Estimates from a network trained on simulations for real and hypothetical materials (not first-principles results):

1. HfMg6Ta3Cu2Pt12 (P2/m): ML-DFT-PBEsol estimated VBM–CBM gap 0.00 eV
2. La3LiSnSe7 (P63): ML-r2SCAN+rVV10 r2SCAN-BTE orientationally averaged lattice thermal conductivity at 300 K in the isotopically pure limit 1.27 W m⁻¹ K⁻¹
3. CaMnSe2 (P3m1): ML-GW (G₀W₀@r2SCAN) estimated VBM–CBM gap 3.38 eV
4. Sc8Hf2N9(01-15) surface (R-3m): ML-DFT-PBEsol vacuum work function 2.72 eV
5. Ba10Si3Sn2Ge5P20 (I212121): ML-DFT (r2SCAN) formation energy from the elements -0.81 eV/atom
6. Sr5Ta2O10 (Cmc21): ML-r2SCANh formation energy from the elements -3.25 eV/atom
7. Rb2LaPuTe4 (P2/m): ML-r2SCAN+rVV10 estimated VBM–CBM gap 0.76 eV
8. film of Zr2Cu on β-Ga2O3 (010): ML-r2SCAN with HSE06 band edges (remark: this method failed a lab check) n-SBH 0.13 eV
9. OCuRbS3(001) surface (P212121), from the bulk band edges: ML-DFT (r2SCAN) ionization energy 4.21 eV
10. Pt3Si on amorphous Al2O3: ML-DFT (r2SCAN) (remark: a learned potential made the glass) W_sep (unrelaxed) 1.22 J m⁻²
11. Mo3Ga on AlGaAs2(110): ML-DFT (r2SCAN) interface energy per unit area 1.55 J m⁻²
12. Cu3Pt5Se8 (P-4): ML-hybrid DFT (HSE06) estimated VBM–CBM gap 0.15 eV